Recall that the ML-estimated bandgap of NaWCNO4 is 4.11 eV.